CdCrGeO6 [P42nm] by ML-DFT (r2SCAN) → VB1–VB2 splitting in the spin channel of the VBM 0.056 eV
triclinic Ba2Co7O18 [P-1] by ML-r²SCAN+U → VB1–VB2 splitting in the spin channel of the VBM 0.048 eV
monoclinic Ba3YPtRuO9 [C2/m] by ML-DFT (r2SCAN) → VB1–VB2 splitting in the spin channel of the VBM 0.029 eV
orthorhombic CrHfO2Br2 [Pmm2] by ML-r²SCAN+U+rVV10 → VB1–VB2 splitting in the spin channel of the VBM 0.811 eV
monoclinic Fr2Li2USe4 [C2/m] by ML-r²SCAN+rVV10 → VB1–VB2 splitting in the spin channel of the VBM 0.240 eV
triclinic KNaCaPuCl8 [P-1] by ML-r²SCAN+rVV10 → VB1–VB2 splitting in the spin channel of the VBM 0.038 eV
Sr2MgMn5C2O14 [P63/mmc] by ML-r²SCAN+U → VB1–VB2 splitting in the spin channel of the VBM 0.006 eV
rhombohedral FrEuZnO3 [R3] by ML-DFT (r2SCAN) → VB1–VB2 splitting in the spin channel of the VBM 0.002 eV
Ra4GdCo3O12 [Cm] by ML-r²SCAN+U → VB1–VB2 splitting in the spin channel of the VBM 0.053 eV
monoclinic CuCeCl6 [C2/m] by ML-r²SCAN+rVV10 → VB1–VB2 splitting in the spin channel of the VBM 0.139 eV
Cs3MnBr5 [I4/mcm] by ML-r²SCAN+U+rVV10 → VB1–VB2 splitting in the spin channel of the VBM 0.000 eV
triclinic Li2CeSnCl8 [P-1] by ML-r²SCAN+rVV10 → VB1–VB2 splitting in the spin channel of the VBM 0.667 eV
triclinic Ge2V3Sb(CaO4)6 [P1] by ML-r²SCAN+U → VB1–VB2 splitting in the spin channel of the VBM 0.050 eV
cubic Cs2KVCl6 [Fm-3m] by ML-r²SCAN+U+rVV10 → VB1–VB2 splitting in the spin channel of the VBM 0.004 eV
triclinic MnGa2O2S2 [P1] by ML-DFT (r2SCAN) → VB1–VB2 splitting in the spin channel of the VBM 0.203 eV
monoclinic Ca3ZnNp2N6 [C2/m] by ML-DFT (r2SCAN) → VB1–VB2 splitting in the spin channel of the VBM 0.082 eV
monoclinic ScMnVPO7 [P2_1] by ML-r²SCAN+U → VB1–VB2 splitting in the spin channel of the VBM 0.012 eV
triclinic SrAg2PuCl8 [P-1] by ML-r²SCAN+rVV10 → VB1–VB2 splitting in the spin channel of the VBM 0.122 eV
monoclinic CuHfSeO6 [C2/c] by ML-DFT (r2SCAN) → VB1–VB2 splitting in the spin channel of the VBM 0.006 eV
triclinic Hg2RuF6 [P-1] by ML-DFT (r2SCAN) → VB1–VB2 splitting in the spin channel of the VBM 0.649 eV
rhombohedral NiSn(BO3)2 [R-3] by ML-r²SCAN+U → VB1–VB2 splitting in the spin channel of the VBM 0.056 eV
triclinic Ni(N2Cl5)2(SO4)2 [P-1] by ML-r²SCAN+rVV10 → VB1–VB2 splitting in the spin channel of the VBM 0.032 eV
orthorhombic FrYNiO3 [Cmcm] by ML-r²SCAN+U → VB1–VB2 splitting in the spin channel of the VBM 0.020 eV
hexagonal CrFe6GeBi3O17 [P-6c2] by ML-r²SCAN+U → VB1–VB2 splitting in the spin channel of the VBM 0.010 eV
Ca2Ni7F18 [P-1] by ML-r²SCAN+U → VB1–VB2 splitting in the spin channel of the VBM 0.010 eV
monoclinic Ca6Mn10InO27 [C2/m] by ML-r²SCAN+U → VB1–VB2 splitting in the spin channel of the VBM 0.047 eV
monoclinic C14H10CrN8O2 [C2/m] by ML-r²SCAN+rVV10 → VB1–VB2 splitting in the spin channel of the VBM 0.090 eV
As6H6CuN2O4 [C2/c] by ML-r²SCAN+rVV10 → VB1–VB2 splitting in the spin channel of the VBM 0.021 eV
tetragonal Ca3Cr2O7 [I4/mmm] by ML-r²SCAN+U → VB1–VB2 splitting in the spin channel of the VBM 0.010 eV
MnF3 [P42/mnm] by ML-r²SCAN+U → VB1–VB2 splitting in the spin channel of the VBM 0.066 eV
hexagonal LaPuCl6 [P-6] by ML-r²SCAN+rVV10 → VB1–VB2 splitting in the spin channel of the VBM 0.007 eV
orthorhombic LiCa2MnF7 [Cmcm] by ML-r²SCAN+U → VB1–VB2 splitting in the spin channel of the VBM 0.011 eV